Surrogate-model predictions

formula, symmetry, system, method, remark, result
3C-SiC, -, Fe on Si's site next to S on C's site, ML-predicted HSE06, -, pair binding energy (Fe_Si(0) + S_C(+2) + e⁻ → Fe_Si–S_C(+1)) 0.61 eV
monoclinic HfO2, -, "extra, interstitial N atom beside a Fe_Hf substitution", surrogate HSE06, -, association energy for Fe_Hf(-2) + N_i(-1) → Fe_Hf–N_i(-3) -0.06 eV
diamond cubic Si, Fd-3m, Ag on Si's site next to Te on Si's site, surrogate HSE06, shallow levels aren't counted, (+1/0) level measured from the valence band maximum 0.41 eV
diamond, -, substitutional B on the C sublattice next to a Se atom occupying a C site, ML-predicted HSE06, -, binding energy (attraction positive) for B_C(-1) + Se_C(+1) → B_C–Se_C(0) 1.67 eV
corundum (Al2O3), -, "interstitial Ni next to an extra, interstitial Ni atom", estimated HSE06, -, binding energy of the pair in charge state +1 0.64 eV
alpha-Ge, -, C_i defect directly beside a single B atom replacing Ge, ML-HSE06, -, binding energy of the pair in charge state 0 1.3 eV
ZrO2, P21/c, "0 state of S_int, monoclinic", surrogate r2SCAN, -, diffusion barrier 1.66 eV
beta-Ga2O3, C2/m, Cu_i-O_i complex, ML-HSE06, -, binding energy associated with Cu_i(+1) + O_i(0) → Cu_i–O_i(+1) 0.36 eV
2H-MoS2, -, nearest-neighbour configuration of the C-on-Mo substitution and a single Cu atom replacing Mo, ML-HSE06, shallow levels aren't counted, ε(-1/-2) above the valence band maximum 0.67 eV
α-quartz SiO2, -, Be_Si-V_Si complex, surrogate HSE06, -, complex binding energy for total charge -2 1.24 eV
zinc-blende GaAs, -, Mg on Ga's site next to Ti on Ga's site, ML-estimated HSE06, -, binding energy of the pair in charge state 0 0.34 eV
HfZrO4, Pc, "O at a Zr site beside N at an O site, an ordered alloy", surrogate HSE06, -, binding energy of the pair in charge state -1 1.3 eV
wurtzite GaN, P63mc, Li atom occupying a Ga site next to Ni on the Ga site, ML-HSE06, -, binding energy associated with Li_Ga(0) + Ni_Ga(0) → Li_Ga–Ni_Ga(0) 0.79 eV
zinc-blende BN, -, pair made of silicon incorporated on the boron sublattice and vanadium in an interstitial position, ML-predicted HSE06, -, pairing energy (energy cost of separating the pair) for Fermi level in the middle of the gap -0.41 eV